Compound & Space group & Method & Effective hole mass along the crystallographic c axis [m_0] \\
\hline
ErHoK6Sb4O12 & P63, #173 & ML-r2SCAN & 1.05 \\
C15H8O7S & P-1, #2 & ML-r2SCAN & 3.6 \\
UCuPb2S5 & Cmc21, #36 & ML-r2SCAN & 1.57 \\
lanthanum chloride & P63/m, #176 & ML-r2SCAN+rVV10 & 1.38 \\
LiCsBr3 & P21/c, #14 & ML-r2SCAN+rVV10 & 2.19 \\
In4Ba5Te4O7 & Imm2, #44 & ML-r2SCAN+rVV10 & 3.1 \\
Mn3Ir2MoP6O24 & R3, #146 & ML-r2SCAN+U & 9.6 \\
BaSrYNbS6 & P222 & ML-r2SCAN & 1.42 \\